Approximate values from a learned model (not simulated directly):

Ta<sub>2</sub>PdPt<sub>8</sub> in Fmmm; ML-DFT-HSE06; estimated energy gap: 0.00 eV
GeCu2 in R-3m; ML-DFT-HSE06; estimated energy gap: 0.00 eV
AgAu6Zn2Al in P21; ML-DFT-HSE06; estimated energy gap: 0.00 eV
Cr4SeS5 in C2; ML-DFT-HSE06; estimated energy gap: 1.25 eV
Ba3MgGe4O12 in P-42m; an ML model of an optimally tuned hybrid; estimated energy gap: 6.68 eV
Co<sub>3</sub>Ni<sub>3</sub>Te<sub>13</sub>PtSe in P3m1; ML-DFT-HSE06; estimated energy gap: 0.00 eV
Mg6SiS8 in Fm-3m; ML-DFT-HSE06; estimated energy gap: 2.69 eV
Mg24SbAs4P3N8 in Fm-3m; ML-DFT-HSE06; estimated energy gap: 1.83 eV
CuVS<sub>2</sub> in P6<sub>3</sub>mc; ML-DFT-HSE06; estimated energy gap: 0.94 eV
FrEuBrCl2 in P4/mbm; ML-DFT-HSE06; estimated energy gap: 2.98 eV
erbium titanate in Fd-3m; ML-DFT-HSE06 (remark: 4f levels left out); estimated energy gap: 4.47 eV
K3GaO3 in C2/m; ML-DFT-HSE06; estimated energy gap: 4.31 eV
HgBe<sub>2</sub>(BO<sub>3</sub>)F<sub>2</sub> in C2; ML-DFT-HSE06; estimated energy gap: 3.43 eV
Ti3Ni4Sb4 in I-42m; ML-DFT-HSE06; estimated energy gap: 0.89 eV
augelite Al<sub>2</sub>(PO<sub>4</sub>)(OH)<sub>3</sub>; ML-DFT-HSE06; estimated energy gap: 7.50 eV
Sr<sub>3</sub>Ga<sub>4</sub>P<sub>6</sub> in P2<sub>1</sub>/m; ML-DD-r²SCANH with spin-orbit coupling; estimated energy gap: 1.52 eV
HgCo2SeS3 in Fd-3m; ML-DFT-HSE06; estimated energy gap: 1.38 eV
zirconium molybdate phosphate in Pbcn; ML-DD-r²SCANH with spin-orbit coupling; estimated energy gap: 6.80 eV
cobalt pyroarsenate in Cm; ML-DFT-HSE06; estimated energy gap: 3.70 eV
CsEuF<sub>4</sub> in Pnma; ML-DFT-HSE06; estimated energy gap: 5.07 eV
AgCd<sub>2</sub>TlTe<sub>4</sub> in Cm; ML-G0W0 with spin-orbit coupling; estimated energy gap: 0.41 eV
Sr<sub>2</sub>LaMoO<sub>6</sub> in Pc; ML-DFT-HSE06; estimated energy gap: 1.53 eV
Fr<sub>3</sub>Ga<sub>3</sub>Te<sub>10</sub>S<sub>2</sub> in I4/mcm; ML-DFT-HSE06; estimated energy gap: 1.53 eV
Rb6HgSe4 in P63mc; ML-DFT-HSE06; estimated energy gap: 2.12 eV